Properties predicted by machine learning for possibly hypothetical materials.

With an ML model of a dielectric-dependent hybrid + SOC, we obtain for LaAl0.25Y0.75O3/BaSnO3 on K0.5Ag0.5NbO3(001) (remark: this method failed a lab check) a conduction band offset of BaSnO<sub>3</sub> with respect to LaAl<sub>0.25</sub>Y<sub>0.75</sub>O<sub>3</sub> of -3.79 eV.
With an ML model of a dielectric-dependent hybrid + SOC, we obtain for the SrSn<sub>x</sub>Ti<sub>1−x</sub>O<sub>3</sub> (x = 0.75)/potassium tantalate interface, coherently strained to (001)-oriented Sr<sub>0.5</sub>Pb<sub>0.5</sub>HfO<sub>3</sub> (remark: this method failed a lab check) a conduction band offset of KTaO<sub>3</sub> with respect to SrSn<sub>0.75</sub>Ti<sub>0.25</sub>O<sub>3</sub> of -1.00 eV.
With an ML model of a dielectric-dependent hybrid + SOC, we obtain for SrTiO3/Sr0.5Pb0.5TiO3 on SrTiO3(001) (remark: this method failed a lab check) a conduction band offset of Sr<sub>0.5</sub>Pb<sub>0.5</sub>TiO<sub>3</sub> with respect to SrTiO<sub>3</sub> of -0.06 eV.
Calculations on the potassium tantalate/NaNb<sub>x</sub>Sb<sub>1−x</sub>O<sub>3</sub> (x = 0.75) interface, coherently strained to (001)-oriented SrTiO<sub>3</sub> with an ML model of a dielectric-dependent hybrid + SOC (remark: this method failed a lab check) yield a conduction band offset of NaNb<sub>0.75</sub>Sb<sub>0.25</sub>O<sub>3</sub> with respect to KTaO<sub>3</sub> of -0.13 eV.
With an ML model of a dielectric-dependent hybrid + SOC, we obtain for KTa0.25Nb0.75O3/La0.5Bi0.5ScO3 on NdScO3(001) (remark: this method failed a lab check) a conduction band offset of La<sub>0.5</sub>Bi<sub>0.5</sub>ScO<sub>3</sub> with respect to KTa<sub>0.25</sub>Nb<sub>0.75</sub>O<sub>3</sub> of 1.55 eV.
With an ML model of a dielectric-dependent hybrid + SOC, we obtain for PbTiO3/LaAl0.5Lu0.5O3 on SrZr0.25Sn0.75O3(001) (remark: this method failed a lab check) a conduction band offset of LaAl<sub>0.5</sub>Lu<sub>0.5</sub>O<sub>3</sub> with respect to PbTiO<sub>3</sub> of 3.32 eV.
With an ML model of a dielectric-dependent hybrid + SOC, we obtain for the strontium stannate/AgTa<sub>x</sub>Sb<sub>1−x</sub>O<sub>3</sub> (x = 0.25) interface, coherently strained to (001)-oriented PbSn<sub>0.5</sub>Ti<sub>0.5</sub>O<sub>3</sub> (remark: this method failed a lab check) a conduction band offset of AgTa<sub>0.25</sub>Sb<sub>0.75</sub>O<sub>3</sub> with respect to SrSnO<sub>3</sub> of -1.30 eV.
Calculations on the strontium zirconate/La<sub>0.5</sub>Bi<sub>0.5</sub>Al<sub>0.25</sub>In<sub>0.75</sub>O<sub>3</sub> interface, coherently strained to (001)-oriented Ba<sub>0.5</sub>Pb<sub>0.5</sub>TiO<sub>3</sub> with an ML model of a dielectric-dependent hybrid + SOC (remark: this method failed a lab check) yield a conduction band offset of La<sub>0.5</sub>Bi<sub>0.5</sub>Al<sub>0.25</sub>In<sub>0.75</sub>O<sub>3</sub> with respect to SrZrO<sub>3</sub> of -0.71 eV.
Calculations on the potassium metaantimonate/SrHf<sub>x</sub>Ge<sub>1−x</sub>O<sub>3</sub> (x = 0.25) interface, coherently strained to (001)-oriented LaAlO<sub>3</sub> with an ML model of a dielectric-dependent hybrid + SOC (remark: this method failed a lab check) yield a conduction band offset of SrHf<sub>0.25</sub>Ge<sub>0.75</sub>O<sub>3</sub> with respect to KSbO<sub>3</sub> of 3.45 eV.
With an ML model of a dielectric-dependent hybrid + SOC, we obtain for the CaTi<sub>x</sub>Ge<sub>1−x</sub>O<sub>3</sub> (x = 0.5)/LaAl<sub>x</sub>Sc<sub>1−x</sub>O<sub>3</sub> (x = 0.75) interface, coherently strained to (001)-oriented SrTi<sub>0.5</sub>Ge<sub>0.5</sub>O<sub>3</sub> (remark: this method failed a lab check) a conduction band offset of LaAl<sub>0.75</sub>Sc<sub>0.25</sub>O<sub>3</sub> with respect to CaTi<sub>0.5</sub>Ge<sub>0.5</sub>O<sub>3</sub> of 1.21 eV.
With an ML model of a dielectric-dependent hybrid + SOC, we obtain for the La<sub>x</sub>Bi<sub>1−x</sub>ScO<sub>3</sub> (x = 0.5)/Sr<sub>0.5</sub>Pb<sub>0.5</sub>Hf<sub>0.5</sub>Ti<sub>0.5</sub>O<sub>3</sub> interface, coherently strained to (001)-oriented SrTiO<sub>3</sub> (remark: this method failed a lab check) a conduction band offset of Sr<sub>0.5</sub>Pb<sub>0.5</sub>Hf<sub>0.5</sub>Ti<sub>0.5</sub>O<sub>3</sub> with respect to La<sub>0.5</sub>Bi<sub>0.5</sub>ScO<sub>3</sub> of -0.44 eV.
Calculations on the potassium niobate/strontium hafnate interface, coherently strained to (001)-oriented BiScO<sub>3</sub> with an ML model of a dielectric-dependent hybrid + SOC (remark: this method failed a lab check) yield a conduction band offset of SrHfO<sub>3</sub> with respect to KNbO<sub>3</sub> of 2.99 eV.
Calculations on SrZrO3/PbTi0.25Ge0.75O3 on LaAl0.25In0.75O3(001) with an ML model of a dielectric-dependent hybrid + SOC (remark: this method failed a lab check) yield a conduction band offset of PbTi<sub>0.25</sub>Ge<sub>0.75</sub>O<sub>3</sub> with respect to SrZrO<sub>3</sub> of -2.10 eV.
Calculations on the La<sub>0.5</sub>Bi<sub>0.5</sub>Al<sub>0.75</sub>Sc<sub>0.25</sub>O<sub>3</sub>/NaTa<sub>x</sub>Nb<sub>1−x</sub>O<sub>3</sub> (x = 0.75) interface, coherently strained to (001)-oriented GdScO<sub>3</sub> with an ML model of a dielectric-dependent hybrid + SOC (remark: this method failed a lab check) yield a conduction band offset of NaTa<sub>0.75</sub>Nb<sub>0.25</sub>O<sub>3</sub> with respect to La<sub>0.5</sub>Bi<sub>0.5</sub>Al<sub>0.75</sub>Sc<sub>0.25</sub>O<sub>3</sub> of -0.66 eV.
With an ML model of a dielectric-dependent hybrid + SOC, we obtain for the Y<sub>x</sub>Bi<sub>1−x</sub>LuO<sub>3</sub> (x = 0.5)/barium stannate interface, coherently strained to (001)-oriented BaHf<sub>0.75</sub>Sn<sub>0.25</sub>O<sub>3</sub> (remark: this method failed a lab check) a conduction band offset of BaSnO<sub>3</sub> with respect to Y<sub>0.5</sub>Bi<sub>0.5</sub>LuO<sub>3</sub> of -2.63 eV.
Calculations on the lead zirconate/lanthanum aluminate interface, coherently strained to (001)-oriented Na<sub>0.5</sub>Ag<sub>0.5</sub>Ta<sub>0.5</sub>Nb<sub>0.5</sub>O<sub>3</sub> with an ML model of a dielectric-dependent hybrid + SOC (remark: this method failed a lab check) yield a conduction band offset of LaAlO<sub>3</sub> with respect to PbZrO<sub>3</sub> of 1.33 eV.
With an ML model of a dielectric-dependent hybrid + SOC, we obtain for the La<sub>0.5</sub>Y<sub>0.5</sub>Ga<sub>0.5</sub>Lu<sub>0.5</sub>O<sub>3</sub>/potassium niobate interface, coherently strained to (001)-oriented Ba<sub>0.5</sub>Pb<sub>0.5</sub>Sn<sub>0.5</sub>Ti<sub>0.5</sub>O<sub>3</sub> (remark: this method failed a lab check) a conduction band offset of KNbO<sub>3</sub> with respect to La<sub>0.5</sub>Y<sub>0.5</sub>Ga<sub>0.5</sub>Lu<sub>0.5</sub>O<sub>3</sub> of -3.69 eV.
With an ML model of a dielectric-dependent hybrid + SOC, we obtain for the La<sub>x</sub>Y<sub>1−x</sub>LuO<sub>3</sub> (x = 0.5)/strontium stannate interface, coherently strained to (001)-oriented SrTiO<sub>3</sub> (remark: this method failed a lab check) a conduction band offset of SrSnO<sub>3</sub> with respect to La<sub>0.5</sub>Y<sub>0.5</sub>LuO<sub>3</sub> of -3.14 eV.
With an ML model of a dielectric-dependent hybrid + SOC, we obtain for the lanthanum gallate/lead hafnate interface, coherently strained to (001)-oriented CaZr<sub>0.5</sub>Ge<sub>0.5</sub>O<sub>3</sub> (remark: this method failed a lab check) a conduction band offset of PbHfO<sub>3</sub> with respect to LaGaO<sub>3</sub> of -1.74 eV.
Calculations on the barium titanate/NaTa<sub>x</sub>Sb<sub>1−x</sub>O<sub>3</sub> (x = 0.5) interface, coherently strained to (001)-oriented NaNbO<sub>3</sub> with an ML model of a dielectric-dependent hybrid + SOC (remark: this method failed a lab check) yield a conduction band offset of NaTa<sub>0.5</sub>Sb<sub>0.5</sub>O<sub>3</sub> with respect to BaTiO<sub>3</sub> of 1.20 eV.
With an ML model of a dielectric-dependent hybrid + SOC, we obtain for the β-(Al<sub>x</sub>Ga<sub>1−x</sub>)<sub>2</sub>O<sub>3</sub> (x = 0.375)/β-Al<sub>0.5</sub>In<sub>0.25</sub>Ga<sub>1.25</sub>O<sub>3</sub> interface, coherently strained to (010)-oriented β-Al<sub>0.5</sub>Ga<sub>1.5</sub>O<sub>3</sub> (remark: this method failed a lab check) a conduction band offset of β-Al<sub>0.5</sub>In<sub>0.25</sub>Ga<sub>1.25</sub>O<sub>3</sub> with respect to β-Al<sub>0.75</sub>Ga<sub>1.25</sub>O<sub>3</sub> of -0.60 eV.
With an ML model of a dielectric-dependent hybrid + SOC, we obtain for the BaHf<sub>x</sub>Ti<sub>1−x</sub>O<sub>3</sub> (x = 0.75)/Ba<sub>0.5</sub>Sr<sub>0.5</sub>Hf<sub>0.25</sub>Sn<sub>0.75</sub>O<sub>3</sub> interface, coherently strained to (001)-oriented Ba<sub>0.5</sub>Ca<sub>0.5</sub>Sn<sub>0.75</sub>Ti<sub>0.25</sub>O<sub>3</sub> (remark: this method failed a lab check) a conduction band offset of Ba<sub>0.5</sub>Sr<sub>0.5</sub>Hf<sub>0.25</sub>Sn<sub>0.75</sub>O<sub>3</sub> with respect to BaHf<sub>0.75</sub>Ti<sub>0.25</sub>O<sub>3</sub> of 0.28 eV.
With an ML model of a dielectric-dependent hybrid + SOC, we obtain for the β-Al<sub>1.5</sub>In<sub>0.25</sub>Ga<sub>0.25</sub>O<sub>3</sub>/β-Al<sub>0.5</sub>In<sub>0.25</sub>Ga<sub>1.25</sub>O<sub>3</sub> interface, coherently strained to (−201)-oriented β-Al<sub>0.75</sub>In<sub>0.5</sub>Ga<sub>0.75</sub>O<sub>3</sub> (remark: this method failed a lab check) a conduction band offset of β-Al<sub>0.5</sub>In<sub>0.25</sub>Ga<sub>1.25</sub>O<sub>3</sub> with respect to β-Al<sub>1.5</sub>In<sub>0.25</sub>Ga<sub>0.25</sub>O<sub>3</sub> of -0.67 eV.
Calculations on NaTa0.25Nb0.75O3/KTa0.5Nb0.5O3 on KTa0.5Nb0.5O3(001) with an ML model of a dielectric-dependent hybrid + SOC (remark: this method failed a lab check) yield a conduction band offset of KTa<sub>0.5</sub>Nb<sub>0.5</sub>O<sub>3</sub> with respect to NaTa<sub>0.25</sub>Nb<sub>0.75</sub>O<sub>3</sub> of -0.07 eV.